Surrogate-model predictions

We ran ML-predicted HSE06 on the 1NN complex of Zr occupying one W site with substitutional Ca on the W site in bulk 2H-WSe2 and found that its energy gain upon Ca_W(0) + Zr_W(0) → Ca_W–Zr_W(0) is 0.91 eV. When the Sr_Hf-Te_O pair in ferroelectric orthorhombic HfO2 is calculated with estimated HSE06 (remark: shallow levels aren't counted), the (+2/0) level measured from the valence band maximum is 1.69 eV. We ran ML-HSE06 on Be at a Ge site next to Mg at a Ge site in rutile GeO2 and found that its E_B (neutral) is 1.41 eV. When substitutional Se on the As sublattice diffusing with a As vacancy in the +2 charge state in AlAs (zinc-blende) is calculated with ML-HSE06, the rate-limiting migration barrier is 2.54 eV. We ran ML-estimated HSE06 on the +6 state of W_i in Al2O3 (C2/m) (θ-phase) and found that its migration barrier is 2.76 eV. We ran ML-predicted HSE06 on a complex of Zr substituting for Zn and substitutional Zr on the Zn site at nearest-neighbour separation in wurtzite ZnO (P63mc) and found that its binding energy (positive if they attract) (Zr_Zn(+2) + Zr_Zn(+2) + e⁻ → Zr_Zn–Zr_Zn(+3)) is -1.09 eV. When the Li_Al-Al_i complex in wurtzite AlN (P63mc) is calculated with ML-HSE06, the fixed-charge binding energy for Li_Al(-2) + Al_i(+1) → Li_Al–Al_i(-1) is 2.33 eV. When the Mo-on-Ga substitution adjacent to Sc at a site normally held by Ga in β-Ga2O3 is calculated with estimated HSE06, the pair binding energy (Mo_Ga(+2) + Sc_Ga(0) → Mo_Ga–Sc_Ga(+2)) is 0.02 eV. When Hf occupying one Ga site in the first coordination shell of the Zr-on-Ga substitution in zinc-blende GaP (F-43m) is calculated with ML-estimated HSE06 (remark: shallow levels aren't counted), the +2/+1 transition level relative to the CBM (downward) is 0.81 eV. When substitutional Zr on the Si site adjacent to vanadium in an interstitial position in quartz (O2Si) (P3_221) is calculated with estimated HSE06, the binding energy of the complex ((Zr(Si)–vanadium(i))^{+1} formed from Zr(Si)^{0} + vanadium(i)^{+1}, > 0 is attractive) is 0.4 eV. We ran ML-estimated HSE06 on the Zr monovacancy as a nearest neighbour of S on the O sublattice in zircon, ZrSiO4 and found that its binding energy, neutral complex from neutral partners is 5.54 eV. We ran ML-estimated r2SCAN on C migration by the interstitial mechanism in SnO (P4/nmm) (tetragonal, charge 0) and found that its migration barrier is 1.23 eV.